Rough figures, taken from calculations and perturbed at random.

Result for H_i at the Ge/Si(111) heterointerface (incorporated dose: 1.95x10^14 at/cm2), approximate HSE06 level, energy relative to the main interface site (as an interstitial, in the interior of Si): 0.0 eV.
What does approximate r2SCAN give for the energy relative to the main interface site (in place of Si, in the interior of Si0.5Ge0.5) of substitutional As on Ge or Si sites at the Si0.5Ge0.5/Si(110) interface (incorporated dose: 1.19x10^14 at/cm2) (remark: the alloy is an ordered stand-in)? 0.07 eV.
The approximate r2SCAN prediction for the energy relative to the main interface site (in place of Si, in the fifth atomic layer of Si) of substitutional S on Ge or Si sites at the Si0.5Ge0.5/Si(110) interface (incorporated dose: 1.19x10^14 at/cm2) (remark: the alloy is an ordered stand-in) is 0.1 eV.
The approximate r2SCAN energy relative to the main interface site (in place of As, in the eighth atomic layer of GaAs) for the Se-on-As substitutional defect at the interface of In0.25Ga0.75As on (001)-oriented GaAs (incorporated dose: 1.56x10^14 at/cm2) is about 0.0 eV.
Note that the approximate r2SCAN energy relative to the main interface site (in place of Al, in the interior of Al0.5Ga0.5As) for Be in place of Al or Ga at the interface of Al0.5Ga0.5As on GaAs(001) (1.56×10¹⁴ per cm²) is 0.13 eV.
Q: What is the approximate r2SCAN energy relative to the main interface site (in place of Al, in the interior of AlAs) for Sc in place of Al or Ga at the interface of AlAs on GaAs(001) (1.56×10¹⁴ per cm²)? A: 0.03 eV.
Approximate HSE06 predicts the energy relative to the main interface site (as an interstitial, in the interface) for Cu as an interstitial at the interface of Si0.5Ge0.5 on Si(110) (1.19×10¹⁴ per cm²) (remark: the alloy is an ordered stand-in) to be about 0.0 eV.
Method: approximate HSE06; property: energy relative to the main interface site (as an interstitial, in the interface); structure: interstitial Li at the GaAs/Ge(110) interface (incorporated dose: 1.46x10^14 at/cm2); value: 0.0 eV.
